Estimated by a model fitted to DFT

HfO2 (space group Pca21), Ca on Hf's site next to Sc on Hf's site by ML-HSE06 -> binding energy (positive if they attract) (Ca_Hf(0) + Sc_Hf(-1) → Ca_Hf–Sc_Hf(-1)) 0.5 eV
wurtzite ZnO (space group P63mc), B_Zn-S_O complex by estimated HSE06 -> binding energy of the pair in charge state +1 0.39 eV
wurtzite AlN, Ge at a site normally held by Al immediately neighbouring the Mo_Al substitutional defect by ML-predicted HSE06 -> fixed-charge binding energy (q = +3) -1.04 eV
crystalline InGaZnO4, with Ga and Zn ordered in rows, substitutional F on the O sublattice paired with S replacing an O atom by ML-HSE06 -> binding energy of the +5 complex -1.14 eV